Predictions of a model fitted to DFT for real and hypothetical materials (not simulated directly):

Q: What does ML-r2SCAN, against HSE06's band edges give for the point defect Ga_Si in SiO2 in Cm?
A: The depth of the defect's deepest level from the nearer band edge is 2.71 eV.